Task: estimate the ML-r2SCAN+rVV10 with HSE06 band edges result for the CaF2(111)–Ru(0001) interface.
Answer: electron barrier 3.82 eV

Task: estimate the ML-r2SCAN+rVV10 result for NiGeBi (P4/nmm, tetragonal).
Answer: energy of formation 0.00 eV per atom

Q: What does ML-r²SCAN give for SnRbTe2 (I4/mcm, tetragonal)?
A: The shear modulus is 8.8 GPa.

Task: estimate the ML-r2SCAN+rVV10 result for N4H16K4NaCd6GaF24 (P-1, triclinic).
Answer: estimated band gap 4.32 eV

Q: What does ML-HSE give for Zr2SrBa2O7 (I4/mmm, tetragonal)?
A: The electronic permittivity is 3.94.

Q: What does ML-r²SCAN give for Ir5Ni2Y2 (P4mm, tetragonal)?
A: The estimated band gap is 0.00 eV.

Q: What does ML-r²SCAN give for IrZr4Si4 (C2/m, monoclinic)?
A: The shear modulus is 103 GPa.

Task: estimate the ML-r2SCAN+U and HSE06 result for MoZnPb2O6 (R3, rhombohedral).
Answer: electronic permittivity 5.81

Task: estimate the ML-r2SCAN+U result for ordered K0.5Li0.5O (Pmmn, orthorhombic).
Answer: energy of formation -1.40 eV per atom

Task: estimate the ML-HSE result for AuBS2 (I-42d).
Answer: estimated band gap 2.37 eV

Task: estimate the ML-HSE06 with spin–orbit coupling result for In0.4375Al0.5625As/In0.25Al0.75As0.625Sb0.375 on InP(001) (remark: this method failed a lab check).
Answer: electron barrier from the first layer into the second 0.39 eV

Q: What does ML-r²SCAN give for the (0 0 1) surface of CuAu-type InAgS2?
A: The surface energy is 0.28 J/m².

Q: What does ML-r2SCAN+rVV10 give for Pt2PbGeBi6 (P4mm, tetragonal)?
A: The energy of formation is -0.09 eV per atom.

Q: What does ML-r²SCAN give for SnAlGa5 (P4/mmm, tetragonal)?
A: The shear modulus is 10.0 GPa.

Q: What does ML-r2SCAN+rVV10 give for a Cr(100) [Im-3m]/RuGa2(010) [Fddd] junction (remark: this method failed a lab check)?
A: The work of separation is 3.17 J/m².

Task: estimate the ML-r2SCAN+rVV10 result for Cu(111) on YTaO4(010) (M′-fergusonite structure) (remark: this method failed a lab check).
Answer: work of separation 0.63 J/m²

Task: estimate the ML-HSE06 with spin–orbit coupling result for the junction between Ge0.5625Si0.4375 and Si0.6875Ge0.28125Sn0.03125 grown on GaAs(001) (remark: this method failed a lab check).
Answer: electron barrier from the first layer into the second -0.19 eV

Q: What does ML-r²SCAN give for the CaBi2/AlGaSb2(001) interface?
A: The interface energy is -0.19 J/m².

Task: estimate the ML model of a dielectric-dependent hybrid with spin–orbit coupling result for the junction between K0.5Ag0.5Nb0.75Sb0.25O3 and Pb0.5Sr0.5TiO3 grown on LaAl0.5In0.5O3(001) (remark: this method failed a lab check).
Answer: hole barrier from the first layer into the second -0.90 eV

Task: estimate the ML-r2SCAN+rVV10 with HSE06 band edges result for the corundum-type Ga2O3(0001)–Ni(001) interface.
Answer: electron barrier 1.57 eV

Task: estimate the ML-r²SCAN result for Ga7AgAs2 (I4/mmm).
Answer: estimated band gap 0.00 eV

Q: What does ML-r²SCAN give for CeOsSi2 (R-3m)?
A: The plasma frequency is 2.12 eV.

Q: What does ML-r2SCAN+rVV10 give for amorphous In48Hf22Ga15Sn15 oxide (remark: a learned potential made the glass)?
A: The Young's modulus is 119 GPa.

Q: What does ML-HSE give for zircon-type SmAsO4?
A: The electronic permittivity is 3.18.